Estimates, from a fitted model

For each compound: ML-estimated ionization potential [eV]; ML-estimated band gap [eV]; ML-estimated thermal conductivity [W/(m K)]; ML-estimated volume per atom [Å³]
Sr3Y4W2O15 = 6.5 3.6 1.5 13.59
Na$_3$IBr$_4$ = 6.5 2.8 0.61 30.6
AlIn$_2$P$_3$ = 5.9 2.2 11 23.6
BaRbSb = 2.5 1.3 0.8 44.1
KCdC$_3$S$_3$As$_3$ = 6.1 2.5 1.5 23.9
NaYb2S2 = 3.2 1.2 2.3 23.4
Au$_3$BiS$_3$ = 5.6 1.5 0.50 22.1
Ni2PdCl6 = 7.5 2.2 3.2 21.2
MgAg$_{0.665}$Au$_{0.285}$Sb = 4.7 0.43 3.8 22.5
Cs3K6Er2P5 = 1.9 1.3 0.8 34.2
Si$_2$C$_{19}$O$_9$F$_{10}$ = 7.7 3.6 2.8 13.96
Al$_{0.04}$Ga$_{1.96}$S$_3$ = 6.9 3.0 2.4 21.5
LiMgFe$_4$F$_{15}$ = 9.1 3.6 3.0 12.23
CsNa$_2$Ca$_2$CdSb$_3$ = 3.2 0.9 0.9 31.6
Cs$_3$As$_2$I$_{8.55}$Cl$_{0.45}$ = 5.8 2.0 0.28 43.2
Ba$_3$PbI$_8$ = 6.3 3.4 0.38 44.1